crystal; theory; remark; φ_Bp [eV]
pyrite-type PdAs2(100)/rhombohedral ZnPdF6(01-12) interface; ML-r2SCAN+rVV10 with HSE06 band edges; this method failed a lab check; 3.1
orthorhombic Hf3AlN(001)/cubic ZnS(110) interface; ML-r2SCAN+rVV10 with HSE06 band edges; this method failed a lab check; 2.4
trigonal Sc2C(01-11)/cubic K2PdCl6(100) interface; ML-r2SCAN+rVV10 with HSE06 band edges; this method failed a lab check; 1.8
Fm-3m LaS(100) on Ia-3d Y3Al5O12(100); ML-r2SCAN+rVV10 with HSE06 band edges; this method failed a lab check; 5.2
tetragonal Ta2B(101)/hexagonal BeO(0001)A interface; ML-r2SCAN+rVV10 with HSE06 band edges; this method failed a lab check; 5.2
orthorhombic Pd3Te2(110)/trigonal CaZn2As2(10-11) interface; ML-r2SCAN+rVV10 with HSE06 band edges; this method failed a lab check; 0.0
P63/mmc Re(0001) on I-42d CuAlS2(101); ML-r2SCAN+rVV10 with HSE06 band edges; this method failed a lab check; 1.6
cubic LaZn(110)/cubic ScPtSb(110) interface; ML-r2SCAN+rVV10 with HSE06 band edges; this method failed a lab check; 0.0
fcc Au(111)/tetragonal Ba2SnO4(001) interface; ML-r2SCAN+rVV10 with HSE06 band edges; this method failed a lab check; 1.7
P63/mmc Ti(0001) on F-43m BAs(110); ML-r2SCAN+rVV10 with HSE06 band edges; this method failed a lab check; 0.7
anti-ThCr2Si2-type Gd2BiO2(001)/hexagonal CdSe(11-20) interface; ML-r2SCAN+rVV10 with HSE06 band edges; "this method failed a lab check; 4f levels left out"; 1.8
P42/mnm TaO2(100) on Fm-3m Cs2SnCl6(110); ML-r2SCAN+rVV10 with HSE06 band edges; this method failed a lab check; 3.8
Pm-3m FeRh(110) on I-42d CaGeN2(110); ML-r2SCAN+rVV10 with HSE06 band edges; this method failed a lab check; 1.8
P42/mnm MoO2(100) on Pnma NaMgF3(001); ML-r2SCAN+rVV10 with HSE06 band edges; this method failed a lab check; 5.7
I4/mmm La2BiO2(101) on Cc Cu2SiS3(010); ML-r2SCAN+rVV10 with HSE06 band edges; this method failed a lab check; 1.5
cubic ScSe(100)/cubic SrTiO3(100) interface; ML-r2SCAN+rVV10 with HSE06 band edges; this method failed a lab check; 3.3
tetragonal ZrH2(112)/cubic ZnO(100) interface, coincidence cell 2; ML-r2SCAN+rVV10 with HSE06 band edges; this method failed a lab check; 2.7
tetragonal TiAl(110)/cubic Li3Sb(100) interface, coincidence cell 2; ML-r2SCAN+rVV10 with HSE06 band edges; this method failed a lab check; 0.5
hexagonal Ru(0001)/hexagonal MoS2(0001) interface; ML-r2SCAN+rVV10 with HSE06 band edges; this method failed a lab check; 0.8
Cmcm ZrSi2(021) on Pnnm FeP2(010); ML-r2SCAN+rVV10 with HSE06 band edges; this method failed a lab check; 1.4
Pnma Co2Si(001) on Fm-3m NaBr(100), fit 2; ML-r2SCAN+rVV10 with HSE06 band edges; this method failed a lab check; 3.4
α2-Ti3Al(10-10)/tetragonal SrS2(112) interface; ML-r2SCAN+rVV10 with HSE06 band edges; this method failed a lab check; 1.5
α2-Ti3Al(10-10)/monoclinic LaNbO4(110) interface; ML-r2SCAN+rVV10 with HSE06 band edges; this method failed a lab check; 4.5
tetragonal Ti5Si4(100)/fluorite ThO2(111) interface, coincidence cell 3; ML-r2SCAN+rVV10 with HSE06 band edges; this method failed a lab check; 4.2
P4/mmm TiAl(001) on Pmmn CrSBr(001); ML-r2SCAN+rVV10 with HSE06 band edges; this method failed a lab check; 1.4
rhombohedral NiS(02-21)/monoclinic HfO2(10-1) interface; ML-r2SCAN+rVV10 with HSE06 band edges; this method failed a lab check; 2.8
tetragonal Ni3P(110)/cubic CoCr2O4(110) interface, coincidence cell 2; ML-r2SCAN+rVV10 with HSE06 band edges; this method failed a lab check; 1.9
δ-Ni2Si(001)/tetragonal Sr4As2O(101) interface, coincidence cell 3; ML-r2SCAN+rVV10 with HSE06 band edges; this method failed a lab check; 1.1
hexagonal TaSi2(10-10)/rhombohedral KErS2(10-14) interface, coincidence cell 2; ML-r2SCAN+rVV10 with HSE06 band edges; "this method failed a lab check; 4f levels left out"; 2.4
hexagonal Zr5Si3(10-10)/rock-salt MgO(100) interface; ML-r2SCAN+rVV10 with HSE06 band edges; this method failed a lab check; 4.6
tetragonal Ti5Se4(100)/rhombohedral LaAlO3(0001) interface; ML-r2SCAN+rVV10 with HSE06 band edges; this method failed a lab check; 4.4
orthorhombic FeAl6(001)/tetragonal Si3Ge(110) [diamond structure (100)] interface; ML-r2SCAN+rVV10 with HSE06 band edges; this method failed a lab check; 0.4